formula; symmetry; system; functional; remark; result
junction between Ga₀.₁₂₅In₀.₈₇₅As and Al₀.₈₁₂₅Ga₀.₁₈₇₅As₀.₆₈₇₅Sb₀.₃₁₂₅, (001) orientation, at the in-plane lattice constant of GaSb; -; -; ML-HSE06 + SOC; this method failed a lab check; electron barrier from the first layer into the second 0.99 eV
tetragonal Sr₄Hf₂Ta₉Mn₁₀Sb₁₁S₄; I4̄m2, tetragonal; -; ML-r²SCAN; -; formation energy -0.66 eV per atom
PdZnBi; F-43m; (110) surface; ML-r²SCAN; -; work function 4.42 eV
glassy Te₆₈Ge₂₂Si₁₀; -; -; ML-HSE; a learned potential made the glass; predicted gap without tail states 1.34 eV
rhombohedral KYMg₄Pd₆; R3̄m, rhombohedral; -; ML-HSE; -; predicted band gap 0.00 eV
RuAs3O9; P-1; neutral As vacancy, As-rich; ML-r²SCAN; -; formation energy 4.58 eV
Ca2Co2GaP; Immm; -; ML-r²SCAN; -; predicted band gap 0.00 eV
tetragonal Ca₄CoSi₆Ni₄; I4/mmm, tetragonal; -; ML-r²SCAN; -; formation energy -0.59 eV per atom
Cs4SrHf3ReO12; P21/c; (201) surface; ML-RPBE; -; adsorption energy of Cl by RPBE -1.95 eV
monoclinic Ba₈Mg₇ScGa₂₄; Cm, monoclinic; -; ML-r²SCAN; -; plasma frequency 2.58 eV
Sr(001)/delafossite-type PtCoO₂(011̄2) interface; -; -; ML-r²SCAN+rVV10; this method failed a lab check; work of separation 2.66 J/m²
tetragonal TiNb₂Ge; P4₂/mmc, tetragonal; -; ML-r²SCAN; -; formation energy -0.35 eV per atom
monoclinic NH₄B₃O₅; C2/c, monoclinic; (110) surface plane, from the bulk band edges; ML-r²SCAN; -; ionization potential 7.22 eV
rhombohedral AgSbWO₆; R3, rhombohedral; -; ML-r²SCAN; -; mean electron effective mass 0.84 electron masses
tetragonal SrMgRu₄O₈; I4/mmm, tetragonal; -; ML-r²SCAN, quasi-harmonic to first order; -; mean linear thermal expansion at 300 K by r2SCAN 7.6 10⁻⁶/K
tetragonal LaScP; P4/nmm, tetragonal; -; ML-r²SCAN; -; bulk modulus 69 GPa
glassy Ge₃₈S₃₂Te₂₅Se₅; -; -; an ML model of a learned potential; -; density 4.10 g/cm³
rhombohedral ScAl₂CON; R3m, rhombohedral; (101̄1) surface plane; ML-r²SCAN; -; ionization potential 4.19 eV
hexagonal Li₄MgGa; P6/mmm, hexagonal; (101̄2) surface plane; ML-r²SCAN; -; surface energy 0.69 J/m²
SiO₂/HfO₂ (amorphous, oxide dipole layer with Ga/Nb = 50/50); -; -; ML-r²SCAN; "a learned potential made the glass; this method failed a lab check; the HfO2 is largely crystalline"; threshold shift 0.001 V
orthorhombic Sr₂CaMoS₃O₃; Fmmm, orthorhombic; -; ML-r²SCAN+U and HSE06; -; electronic permittivity 4.79
orthorhombic K₂LiMnO₄; Fddd, orthorhombic; -; ML-r²SCAN+U, with HSE06's ε∞; -; static dielectric constant 9.3
Ru₃W/a-Al₂O₃ stack, with 2 O/nm² at the interface; -; -; ML-r²SCAN; "a learned potential made the glass; this method failed a lab check"; effective work function 4.63 eV
AuPb2 on AlN(0001); -; -; ML-r²SCAN; -; interface energy 1.97 J/m²
junction between In₀.₇₅Ga₀.₂₅As₀.₈₁₂₅Sb₀.₁₈₇₅ and InAs, (001) orientation, at the in-plane lattice constant of In₀.₈₇₅Al₀.₁₂₅P; -; -; ML-HSE06 + SOC; this method failed a lab check; electron barrier from the first layer into the second -0.11 eV
cubic CaNi₄In; F4̄3m, cubic; (210) surface plane; ML-r²SCAN; -; surface energy 1.49 J/m²
Ca(111)/Co2Si-type Ni₂Si(101) interface; -; -; ML-r²SCAN+rVV10; this method failed a lab check; work of separation 2.56 J/m²
monoclinic HfAs₂O₇; C2/m, monoclinic; -; ML-HSE; -; electronic permittivity 2.94
Ni4Nb5; I4/mmm; (110) surface; ML-RPBE; -; adsorption energy of H by RPBE -0.79 eV
orthorhombic Sr₂SnS₄; Ama2, orthorhombic; point defect Mn(Sn); ML-HSE; further charges may be stable; transition level above valence band (0/-1) 1.39 eV
tetragonal Hf₂RuTl₂; I4/mmm, tetragonal; -; ML-r²SCAN; -; formation energy -0.19 eV per atom
BaMgBiF; P4/nmm; Th on Ba's site; ML-r²SCAN+rVV10 with HSE06 band edges; further charges may be stable; transition level above valence band (+1/0) 1.38 eV